Machine-learning estimates, not calculations

Crystal	Theory	Remark	Ideal work of separation [J m⁻²]
cubic Fe(110) deposited on high-temperature BaGeO<sub>3</sub>(001)	ML-predicted r2SCAN+rVV10	this method failed a lab check: work of separation	0.73
C49 ZrSi<sub>2</sub>(010) deposited on tetragonal Hf<sub>2</sub>Si(101)	ML-predicted r2SCAN+rVV10	-	3.61
R-3m NiCl2(0001) on P-3m1 CaMg2Bi2(0001)	ML-predicted r2SCAN+rVV10	-	0.27
orthorhombic Cu<sub>3</sub>Sn(001) deposited on tetragonal Mo<sub>2</sub>N(001)	ML-predicted r2SCAN+rVV10	-	2.53
L12 Ni<sub>3</sub>Si(110) deposited on rhombohedral RbTmO<sub>2</sub>(10-14)	ML-predicted r2SCAN+rVV10	this method failed a lab check: work of separation	1.82
hexagonal Pt<sub>2</sub>B(0001) deposited on cubic ZrIr<sub>3</sub>(111)	ML-predicted r2SCAN+rVV10	-	4.17
cubic SrPd<sub>2</sub>(111) deposited on cubic YPt<sub>3</sub>(111)	ML-predicted r2SCAN+rVV10	-	2.89
face-centered cubic Au(111) deposited on monoclinic TiO(20-1)	ML-predicted r2SCAN+rVV10	-	2.47
Pm-3m YPd3(100) on Pm-3m FeRh(110)	ML-predicted r2SCAN+rVV10	-	3.55
rhombohedral NaScO<sub>2</sub>(0001) deposited on cubic K<sub>2</sub>Se(110)	ML-predicted r2SCAN+rVV10	-	0.79
face-centered cubic Al(111) deposited on tetragonal InGaSb<sub>2</sub>(100) [zincblende (110)]	ML-predicted r2SCAN+rVV10	this method failed a lab check: work of separation	0.84
Cmce LaOS(110) on P-3m1 MgBr2(0001)	ML-predicted r2SCAN+rVV10	-	0.29